# Approximate values from a learned model for real and hypothetical materials (not first-principles results)

[ML-r²SCAN] Na8HgIn6TiS16 [P2/m]: optical dielectric constant calculated with r2SCAN = 6.25
[ML-HSE06 on a learned potential's paths] Ca2ZnHgSb2P4 [Amm2], Sb_i diffusion, path: the easiest: migration barrier E_m = 0.38 eV
[ML-r2SCAN+rVV10] ordered GaSb0.5As0.5(0001) slab [R3m]: E_surf = 0.86 J m-2
[ML-PBEsol] Lu2O2Te [Pmmn]: bulk modulus B = 89 GPa
[ML-r2SCAN+rVV10] melt-quenched amorphous Ge0.46Se0.3S0.24 (remark: a learned potential made the glass): mass density = 4.17 g/cm3
[ML-r2SCAN with HSE06's shift] amorphous Bi47Te53 (remark: a learned potential made the glass; this method failed a lab check): predicted Tauc band gap = 0.81 eV
[ML-r2SCAN with HSE06 band edges] BaB2Se6 [Cmce], S on Se's site, in the growth that favours it most (remark: further charges may be stable): defect formation energy at mid-gap = 0.24 eV
[ML-r²SCAN] Ca3In2Ge3O12 garnet: m_h = 7.2 m₀
[ML-r2SCAN+rVV10 with HSE06 band edges] Fm-3m BaF2(110) on I-42m Ag2BaGeS4(001): VBO (BaF2 relative to Ag2BaGeS4) = -4.04 eV
[ML-r2SCAN+D3] amorphous S29Si17Se54 (remark: a learned potential made the glass): per-atom formation energy = -0.23 eV per atom
[ML-r²SCAN] Sc4Zn19Cu3Pd18 [P3]: plasma energy = 3.76 eV
[ML-r2SCAN+rVV10 with HSE06 band edges] interface between Cu3Au(111) and BeO(10−10): electron injection barrier = 5.48 eV